Estimates for ideal, clean interfaces

{"formula": "Pnnm RuAs2(101) on Fm-3m GeTe(100)", "xc": "ML-r2SCAN+rVV10", "W_sep [J m⁻²]": 1.66}
{"formula": "Ru(0001) deposited on MgCl₂(0001)", "xc": "ML-r2SCAN+rVV10", "remark": "this method failed a lab check: work of separation", "W_sep [J m⁻²]": 0.27}
{"formula": "LaH₂(111) deposited on Ti₂GaN(0001)", "xc": "ML-r2SCAN+rVV10", "W_sep [J m⁻²]": 2.24}
{"formula": "Mg(0001) deposited on WC(101̄0)", "xc": "ML-r2SCAN+rVV10", "W_sep [J m⁻²]": 2.73}
{"formula": "Ti(101̄0) deposited on ZrSiS(001)", "xc": "ML-r2SCAN+rVV10", "W_sep [J m⁻²]": 2.75}
{"formula": "Ba₂Bi₂O₅(101̄) deposited on Sr₃As₄(010)", "xc": "ML-r2SCAN+rVV10", "W_sep [J m⁻²]": 0.84}
{"formula": "W₂C(010) deposited on Cu(111)", "xc": "ML-r2SCAN+rVV10", "W_sep [J m⁻²]": 4.03}
{"formula": "Ti₃AlC₂(0001) deposited on BeO(0001)A", "xc": "ML-r2SCAN+rVV10", "remark": "this method failed a lab check: work of separation", "W_sep [J m⁻²]": 3.08}
{"formula": "Fm-3m Ir(110) on Pnma GdAlO3(100)", "xc": "ML-r2SCAN+rVV10", "remark": "this method failed a lab check: work of separation", "W_sep [J m⁻²]": 2.39}
{"formula": "Sn(101) deposited on RbLuO₂(0001)", "xc": "ML-r2SCAN+rVV10", "remark": "this method failed a lab check: work of separation", "W_sep [J m⁻²]": 0.36}
{"formula": "PrHg(100) deposited on CuAu(101)", "xc": "ML-r2SCAN+rVV10", "W_sep [J m⁻²]": 2.59}
{"formula": "TiN(001) on Al-ended Nb2AlC(0001) (211 MAX structure)", "xc": "ML-r2SCAN+rVV10", "remark": "this method has passed no lab check, and failed one on pairs that react", "W_sep [J m⁻²]": 1.69}
{"formula": "Pm-3m SrHg(110) on Fm-3m TmN(100)", "xc": "ML-r2SCAN+rVV10", "remark": "this method failed a lab check: work of separation", "W_sep [J m⁻²]": 1.16}
{"formula": "tetragonal GeO₂(100) deposited on PtF₄(010)", "xc": "ML-r2SCAN+rVV10", "W_sep [J m⁻²]": 0.54}
{"formula": "Pmmn TaNi3(001) on P-3m1 Ta2C(01-11)", "xc": "ML-r2SCAN+rVV10", "W_sep [J m⁻²]": 4.13}
{"formula": "Co₂MnSi(111) deposited on Si(111)", "xc": "ML-r2SCAN+rVV10", "remark": "this method failed a lab check: work of separation", "W_sep [J m⁻²]": 4.8}
{"formula": "Pa(110) deposited on PrCd(111)", "xc": "ML-r2SCAN+rVV10", "W_sep [J m⁻²]": 2.59}
{"formula": "CuInO₂(112̄0) deposited on VFeSb(100)", "xc": "ML-r2SCAN+rVV10", "W_sep [J m⁻²]": 1.89}
{"formula": "Cu₃TaTe₄(100) deposited on SrHfO₃(010)", "xc": "ML-r2SCAN+rVV10", "W_sep [J m⁻²]": 0.9}
{"formula": "ZrW₂(111) deposited on Si₂N₂O(100)", "xc": "ML-r2SCAN+rVV10", "remark": "this method failed a lab check: work of separation", "W_sep [J m⁻²]": 3.92}
{"formula": "Fm-3m DyH2(111) on Pnma SrH2(001)", "xc": "ML-r2SCAN+rVV10", "remark": "this method failed a lab check: work of separation", "W_sep [J m⁻²]": 1.08}
{"formula": "Pd₅B₂(100) deposited on Nb(110)", "xc": "ML-r2SCAN+rVV10", "W_sep [J m⁻²]": 3.98}
{"formula": "P63/mmc Nb2GaC(0001) on I-42m Ag2BaGeS4(110)", "xc": "ML-r2SCAN+rVV10", "remark": "this method failed a lab check: work of separation", "W_sep [J m⁻²]": 2.74}
{"formula": "Fm-3m TbAs(100) on Cmcm ZrSi2(001)", "xc": "ML-r2SCAN+rVV10", "W_sep [J m⁻²]": 1.38}
{"formula": "Cmce Ba2PdF6(100) on F-43m TbNiSb(100)", "xc": "ML-r2SCAN+rVV10", "W_sep [J m⁻²]": 1.67}
{"formula": "Ce(001) on MoN-ended MoN(11−20) (δ-MoN structure)", "xc": "ML-r2SCAN+rVV10", "remark": "this method has passed no lab check, and failed one on pairs that react", "W_sep [J m⁻²]": 3.59}
{"formula": "TiIr₃(110) deposited on MoSi₂(001)", "xc": "ML-r2SCAN+rVV10", "W_sep [J m⁻²]": 5.29}
{"formula": "Pm-3m ScPt(111) on Cmm2 V2MoO8(010)", "xc": "ML-r2SCAN+rVV10", "remark": "this method failed a lab check: work of separation", "W_sep [J m⁻²]": 4.31}
{"formula": "Nb(110) deposited on TlI(111)", "xc": "ML-r2SCAN+rVV10", "remark": "this method failed a lab check: work of separation", "W_sep [J m⁻²]": 1.24}
{"formula": "P63/mmc Na3As(10-10) on Pn-3m Cu2O(111)", "xc": "ML-r2SCAN+rVV10", "W_sep [J m⁻²]": 0.92}
{"formula": "HoTe(100) deposited on NiGe(001)", "xc": "ML-r2SCAN+rVV10", "W_sep [J m⁻²]": 1.48}
{"formula": "Pnma GeSe(001) on P63/mmc BN(0001)", "xc": "ML-r2SCAN+rVV10", "W_sep [J m⁻²]": 0.19}